Estimates from a network trained on simulations for known or invented materials:

Within ML-r2SCAN, TaNb4S4 (C2221) is found to have a bulk elastic modulus of 144 GPa.
cubic Mo3In (Pm-3n) was studied in ML-r2SCAN, where its bulk elastic modulus equals 224 GPa.
monoclinic CaLaGa3OS6 (P2_1) was studied in ML-r2SCAN, where its bulk elastic modulus equals 58 GPa.
hexagonal Sc10Si3Sb3 (P-62m) was studied in ML-r2SCAN, where its bulk elastic modulus equals 86 GPa.
trigonal ZrNb3Sn2C2 (P3m1) was studied in ML-r2SCAN, where its bulk elastic modulus equals 160 GPa.
trigonal Sc2Cd2N (P-3m1) was studied in ML-r2SCAN, where its bulk elastic modulus equals 89 GPa.
Within ML-r²SCAN+U, monoclinic AgV(SO4)2 (C2/m) is found to have a bulk elastic modulus of 44.9 GPa.
Within ML-r2SCAN, orthorhombic Y3As2Se (Cmmm) is found to have a bulk elastic modulus of 82 GPa.
monoclinic AlO2 (C2/c) was studied in ML-r²SCAN+U, where its bulk elastic modulus equals 158 GPa.
Within ML-r2SCAN, tetragonal Mg18Cd3Ag9Ge4Mo2 (I-4) is found to have a bulk elastic modulus of 66 GPa.
Within ML-r2SCAN, monoclinic Hg2Mn3O8 (C2/m) is found to have a bulk elastic modulus of 143 GPa.
orthorhombic OsPt4 (Pnma) was studied in ML-r2SCAN, where its bulk elastic modulus equals 291 GPa.
Within ML-r2SCAN, Ca3Pd2Ga4 (C2/m) is found to have a bulk elastic modulus of 60 GPa.
orthorhombic CuAuSi (Fmmm) was studied in ML-r2SCAN, where its bulk elastic modulus equals 131 GPa.
orthorhombic Sr23Hf4TiO32 (C222) was studied in ML-r2SCAN, where its bulk elastic modulus equals 95 GPa.
Within ML-r²SCAN+rVV10, monoclinic La4Cu2O (C2/m) is found to have a bulk elastic modulus of 55 GPa.